Crystal  Symmetry  Functional  Remark  Result
monoclinic Na3NpO4(OH)2·3H2O  C2/c  ML-DFT (r2SCAN)  -  low-frequency dielectric constant 7.1
NbRh3 contact on GaAs(001)  -  ML-r²SCAN with HSE06 band edges  this method failed a lab check  electron Schottky barrier 0.61 eV
monoclinic CaMgGe2S6  C2/c  ML-r²SCAN+D4  -  mean κ_lat at 300 K with no phonon–isotope scattering (r2SCAN phonon BTE) 2.07 W/m·K
amorphous Au73Si15Sc12 oxide  -  ML-DFT (r2SCAN)  a learned potential made the glass  ε_s 13.0
monoclinic KNdSiS4  P21  ML-HSE06 with spin-orbit coupling where it matters  -  electron effective mass 1.20 mₑ
CuGe  Pnma  ML-DFT (r2SCAN)  -  room-temperature resistivity 11.8 μΩ-cm
tetragonal MgIr3Ru4Pt8Au2  I-42m  ML-DFT (r2SCAN)  -  intraband plasma frequency 4.01 eV
ZrMo8O26  P-1  ML-DFT (r2SCAN)  -  estimated E_gap 1.98 eV